Learned estimates of DFT results for known or invented materials.

Compound, Space group, Method, Remark, Result
"amorphous YSiAlOxNy (Y:Si:Al = 44:39:17, O:N = 63:37)", -, ML-HSE06 hybrid DFT, a learned potential made the glass, predicted energy gap including band tails 4.19 eV
monoclinic K2Mg4InP5, "C2, #5", ML-r²SCAN+rVV10, -, m_e* 0.58 m0
B in the Ni matrix (T = 550 K), -, ML-r2SCAN meta-GGA, -, free energy of grain boundary segregation -1.63 eV
Pt3Sn(111) on ZnWO4(010) (wolframite structure), -, ML-r²SCAN+rVV10 with HSE06 band edges, -, Schottky barrier height for electrons 0.99 eV